Estimated by a model fitted to DFT

| formula | symmetry | case | functional | result |
|---|---|---|---|---|
| GaP | F-43m | Pd_int, q = 0, zinc-blende | estimated r2SCAN | migration barrier 0.48 eV |
| ZrO2 | P21/c | arsenic migration by the interstitial mechanism, monoclinic, charge +3 | ML-estimated r2SCAN | activation energy for migration 3.04 eV |
| 4H-SiC | - | S in interstitial configuration [+1] | ML-estimated r2SCAN | migration barrier 1.95 eV |
| wurtzite ZnO | - | interstitially diffusing F with charge +1 | ML-predicted r2SCAN | migration energy 1.23 eV |
| In2O3 | Ia-3 | substitutional Ta on the In sublattice diffusing with a In vacancy in the -2 charge state, bixbyite | ML-estimated r2SCAN | migration barrier 2.92 eV |
| Y2O3 | - | Cl substituting O and migrating via a O vacancy [+1], bixbyite | ML-predicted r2SCAN | long-range migration barrier 2.76 eV |
| GeO2 | P42/mnm | interstitial W atoms in the 0 charge state, rutile | ML-r2SCAN | migration barrier 1.68 eV |
| Sc2O3 | Ia-3 | sodium hopping via vacancies, bixbyite, on Sc's site, paired with a vacancy of Sc, charge -5 | estimated r2SCAN | activation energy for migration 2.33 eV |
| TiO2 | I41/amd | interstitial Sb atom, q = +3, anatase | ML-predicted r2SCAN | activation energy for migration 1.55 eV |
| SrTiO3 | - | diffusing W interstitials with charge +4, tetragonal | surrogate r2SCAN | migration energy 2.56 eV |
| CaF2 | Fm-3m | Se in interstitial configuration, q = 0, fluorite-type | surrogate HSE06 | kinetic barrier to long-range diffusion 0.7 eV |
| SnO2 | P42/mnm | Re on interstitial sites [+2], rutile | ML-r2SCAN | migration barrier 1.35 eV |
| SiGe | - | interstitial Ta atoms with charge -1, ordered zinc-blende | estimated r2SCAN | activation energy for migration 2.03 eV |
| ZnSe | - | diffusing Bi interstitials [+1], zinc-blende | ML-estimated r2SCAN | diffusion barrier 0.87 eV |
| zinc-blende CdTe | - | Se on interstitial sites [+2] | surrogate r2SCAN | energy barrier for diffusion (excluding formation) 0.69 eV |
| SiO2 | - | mobile interstitial Pt [+1], α-quartz | estimated r2SCAN | migration barrier 0.45 eV |
| Al2O3 | - | Cu_int in charge state 0, θ-phase | estimated HSE06 | migration barrier 0.14 eV |
| La2O3 | - | vacancy-assisted P on O sites (with V_O) with charge -1, hexagonal | ML-HSE06 | diffusion barrier 2.75 eV |
| diamond-cubic Si | - | vanadium interstitial migration, q = +1 | estimated DFT-HSE06 | migration barrier 1.4 eV |
| ZnTe | F-43m | +1 state of Mo_i, zinc-blende | surrogate r2SCAN | rate-limiting migration barrier 0.99 eV |